Estimated by a model fitted to DFT

P-3m1 ZrTe2(0001) on P42/mnm MgSb2O6(001) was studied in ML-estimated r²SCAN+rVV10 (remark: this method failed a lab check: work of separation), where its ideal work of separation (W_sep) equals 0.4 J/m2.
Within ML-estimated r²SCAN+rVV10, the R32 Ni3Se2 (10-11)/I-4 ZnIn2Se4 (100) interface (remark: this method failed a lab check: work of separation) is found to have an ideal work of separation (W_sep) of 0.62 J/m2.